Estimates for ideal, clean interfaces

| Compound | Method | Remark | Result |
|---|---|---|---|
| β-NaFeO2-type MgSiN2(100) with a La(111) overlayer | estimated r2SCAN+rVV10 | this method failed its lab check | interface separation energy 2.25 J/m2 |
| W(110) [Im-3m]/GeF2(011) [P2_12_12_1] interface | estimated r2SCAN+rVV10 | this method failed a lab check: work of separation | work of separation per unit area 1.23 J/m2 |
| Nb3Au(100) [Pm-3n]/MnIr(112) [P4/mmm] interface | estimated r2SCAN+rVV10 | - | work of separation per unit area 4.35 J/m2 |
| SrO(100) [Fm-3m]/Cu2CdSnS4(001) [I-42m] interface | estimated r2SCAN+rVV10 | - | work of separation per unit area 0.69 J/m2 |
| Zr5Si3(0001) [P6_3/mcm]/MgPd(111) [Pm-3m] interface | estimated r2SCAN+rVV10 | - | work of separation per unit area 3.9 J/m2 |
| HoTl(110) [Pm-3m]/As(0001) [R-3m] interface | estimated r2SCAN+rVV10 | - | work of separation per unit area 1.28 J/m2 |
| Ba3TiS5(001) [I4/mcm]/RbN3(001) [I4/mcm] interface | estimated r2SCAN+rVV10 | - | work of separation per unit area 0.72 J/m2 |
| ThN(111) [Fm-3m]/Ba3V2O8(0001) [R-3m] interface | estimated r2SCAN+rVV10 | this method failed a lab check: work of separation | work of separation per unit area 0.9 J/m2 |
| ZnSnAs2(110) [I-42d]/InAs(110) [F-43m] interface | estimated r2SCAN+rVV10 | - | work of separation per unit area 1.43 J/m2 |
| rock salt-type KBr(001) with a Ba(110) overlayer | estimated r2SCAN+rVV10 | this method failed a lab check: a work of adhesion's change between two substrates | interface separation energy 0.24 J/m2 |
| ScPd3(110) [Pm-3m]/GeSe(001) [Pnma] interface | estimated r2SCAN+rVV10 | this method failed a lab check: work of separation | work of separation per unit area 2.42 J/m2 |
| Ba3V2O8(0001) [R-3m]/MgBr2(0001) [P-3m1] interface | estimated r2SCAN+rVV10 | - | work of separation per unit area 0.22 J/m2 |
| P-43m Cu3NbS4(110) on Pm-3m TlBr(110) | estimated r2SCAN+rVV10 | - | work of separation per unit area 0.63 J/m2 |
| PrMg2(100) [Fd-3m]/TaMoN(001) [P4/nmm] interface | estimated r2SCAN+rVV10 | - | work of separation per unit area 2 J/m2 |
| Pt2Ge3(100) [Pnma]/CrI3(0001) [R-3] interface | estimated r2SCAN+rVV10 | this method failed a lab check: work of separation | work of separation per unit area 0.73 J/m2 |
| NdB3O6(10-1) [C2/c]/BaTiO3(100) [Amm2] interface | estimated r2SCAN+rVV10 | - | work of separation per unit area 1.2 J/m2 |
| Fm-3m NiSi2(110) on C2/m NbAs2(001) | estimated r2SCAN+rVV10 | - | work of separation per unit area 2.66 J/m2 |
| ZrH2(112) [I4/mmm]/LaVO4(001) [P2_1/c] interface | estimated r2SCAN+rVV10 | this method failed a lab check: work of separation | work of separation per unit area 1.54 J/m2 |
| SrIn2O4(100) [Pnma]/InVO4(010) [Cmcm] interface | estimated r2SCAN+rVV10 | - | work of separation per unit area 1.65 J/m2 |
| TaNi3(001) [Pmmn]/TiRu(110) [Pm-3m] interface | estimated r2SCAN+rVV10 | - | work of separation per unit area 4.76 J/m2 |
| HoHg(100) [Pm-3m]/C(111) [Fd-3m] interface | estimated r2SCAN+rVV10 | this method failed a lab check: work of separation | work of separation per unit area 4.26 J/m2 |
| ZrTe5(010) [Cmcm]/Na2O(111) [Fm-3m] interface | estimated r2SCAN+rVV10 | this method failed a lab check: work of separation | work of separation per unit area 0.27 J/m2 |
| Fd-3m SrPd2(111) on Fd-3m Si(110) | estimated r2SCAN+rVV10 | this method failed a lab check: work of separation | work of separation per unit area 2.29 J/m2 |
| W2C(101) [Pbcn]/Mg3Nb6O11(0001) [P-3m1] interface | estimated r2SCAN+rVV10 | this method failed a lab check: work of separation | work of separation per unit area 2.06 J/m2 |